At the ML-DFT-r2SCAN level, Cs2Te5O10 (space group No. 12) shows a modulus of rigidity (G) of 13.6 GPa.
At the ML-r2SCAN+rVV10 level, CsDyCdSe3 (space group No. 63) (at 300 K) shows a lattice contribution to thermal conductivity in the isotopically pure limit of 1.32 W m⁻¹ K⁻¹.
At the ML-r2SCAN+rVV10 level, the (100) surface of Sn6As7P (space group C2) shows an ionisation energy of 5.12 eV.
At the ML model of the study of adsorption in HSE06+D4 (starting from r2SCAN's structures) level, the (001) surface of NaNi33Zn24Al3Ge3 (space group Cmm2) shows a Cl* adsorption energy ΔE_ads (hybrid DFT, HSE06+D4) of -1.65 eV.
At the ML-DFT-r2SCAN level, SrGa2Sn (space group Pnma) shows an E_f of -0.44 eV/atom.
According to ML-DFT-r2SCAN, the (20-1) surface of LaAu2Zn3 (space group C2/m) has a workfunction of 3.69 eV.
According to ML-r2SCAN+rVV10 with HSE06 band edges, an Ir(111) contact on Na3Sb(0001) (remark: this method failed a lab check) has a Schottky barrier to the conduction band of -0.24 eV.
At the ML-HSE06+SOC level, the InAs/MgS1−xTex (x = 0.5) heterojunction on a (001) InP substrate (remark: this method failed a lab check) shows a band offset CBM(second layer) − CBM(first layer) of 1.47 eV.